Compound	Symmetry	Theory	(ρλ)_max (worst transport axis) [×10⁻¹⁶ Ω m²]
NiAuRh$_{11}$	C2/m	ML-r2SCAN meta-GGA	9.3